Estimated by a model fitted to DFT

ML-predicted HSE gives carbon-site sulfur neighboring carbon-site vanadium in 4H-SiC a binding energy (positive if they attract) (S_C(+2) + vanadium_C(0) → S_C–vanadium_C(+2)) of 0.25 eV. estimated HSE06 gives a complex of oxygen at an arsenic site and a fluorine interstitial in zinc-blende GaAs a binding energy for O_As(+1) + F_i(-1) → O_As–F_i(0) of 1.33 eV. ML-estimated HSE06 gives a carbon atom occupying an oxygen site next to an iron interstitial in monoclinic ZrO2 a binding energy for C_O(+1) + Fe_i(+1) → C_O–Fe_i(+2) of 1.15 eV. estimated HSE06 predicts that substitutional Ta on the Al sublattice paired with a missing O atom in alpha-Al2O3 in R-3c has an association energy for Ta_Al(+2) + v_O(0) → Ta_Al–v_O(+2) of 1.08 eV.